# Learned estimates of DFT results for known or invented materials

ML-r2SCAN run on GaY3S2 (#71), (010) slab finished: electron work function = 3.25 eV
ML-r2SCAN, quasi-harmonic to first order run on SmGaO3 (Pnma) finished: mean linear thermal expansion coefficient at room temperature from r2SCAN = 8.1 ×10⁻⁶ K⁻¹
ML-r2SCAN run on Nb2CrInO8 (#35), (010) slab finished: ionisation energy = 6.32 eV
ML-r2SCAN run on LaPd5 deposited on zinc oxide (0001) finished: areal energy density of the interface = -0.66 J m⁻²
ML-r2SCAN+rVV10 run on Bi2Mg2Ba3Sb2 (#12) finished: plasma frequency = 1.14 eV
ML-HSE06 run on GdSbTe3 (#160), (01-12) slab, from the bulk band edges finished: ionisation energy = 4.97 eV
ML-r2SCAN run on amorphous Co72Nb20W8 alloy (remark: a learned potential made the glass; the modulus is about 15% above a fully relaxed glass's) finished: elastic modulus = 164 GPa
ML-r2SCAN+rVV10 run on InCs2Br5 (#107) finished: effective mass (holes) = 2.47 mₑ